According to ML-r2SCAN+rVV10 with HSE06 band edges, Os(0001) on La-ended La2SiO5(010) (X1 oxyorthosilicate structure) has an n-type barrier height of 2.72 eV.
At the ML-r2SCAN+rVV10 level, cubic MgIn5Se8 (F-43m) shows a bulk modulus B0 of 59 GPa.
According to ML-DFT (r2SCAN), amorphous Sn58Ga28Zn14 oxide (remark: a learned potential made the glass) has a dielectric constant κ (static) of 13.9.
According to ML-r2SCAN+rVV10, ML MoTe2 in contact with Zn(0001) has an unrelaxed work of separation W_sep of 0.47 J/m².
At the ML-HSE06 + SOC level, the junction between InAsSb (Sb content 50%) and InP on a (110) InP substrate (remark: this method failed a lab check) shows a VBM of InAs0.5Sb0.5 relative to InP of 1.22 eV.
According to ML-DFT (r2SCAN), a (100) slab of orthorhombic RbKGeO3 (Ama2) has an E_surf of 0.43 J/m².
According to ML-DFT (r2SCAN), triclinic Lu3InBi3Cl3O24 (P-1) has a bulk modulus B0 of 58 GPa.
At the ML-r2SCAN+rVV10 level, melt-quenched amorphous Ge28Ga11Se61 (remark: a learned potential made the glass) shows a volumetric mass density of 4.49 g/cm^3.
According to ML-r2SCAN with HSE06 band edges, Al_Na in monoclinic sodium zinc orthophosphate (NaZnPO4) (P2_1/c) (at the allowed chemical potentials that minimize its formation energy) (remark: further charges may be stable) has a defect formation energy at mid-gap of 1.24 eV.
According to ML-r2SCAN+U, trigonal Mn4OF6 (P31c) has a bulk modulus B0 of 97 GPa.
At the ML-DFT (r2SCAN) level, tetragonal La4Ir2Ge (I-42d) shows a formation energy of -0.82 eV/atom.
According to ML-DFT (r2SCAN), Ti and Zr on each other's sites in tetragonal ordered Zr0.5Ti0.5N (P4/mmm) (charge: 0) has a formation energy of a close antisite pair of -0.38 eV.
At the ML-HSE06 + SOC level, MgS0.4375Se0.5625/ZnS0.4375Se0.5625 on GaAs(001) (remark: this method failed a lab check) shows a VBM of MgS0.4375Se0.5625 relative to ZnS0.4375Se0.5625 of -0.84 eV.
According to an ML model of the study of adsorption in HSE06+D4 (starting from r2SCAN+rVV10's structures), a (21-1) slab of monoclinic Li2BiInS4 (P2/c) has an adsorption energy of sulfur from HSE06 with the D4 dispersion correction of 0.47 eV.
At the ML-hybrid DFT (HSE06) level, triclinic Li12TaMo5O24 (P1) shows a predicted VBM–CBM gap of 2.30 eV.
According to ML-DFT (r2SCAN), Tm2Mn6Te6Se3 (P-6m2) has a static dielectric constant of 22.9.